Surrogate-model predictions

ML-predicted HSE06 gives As on O's site next to Sc on Si's site in α-quartz SiO2 [P3221] a pair binding energy (E_F at midgap, positive if bound) of 0.95 eV.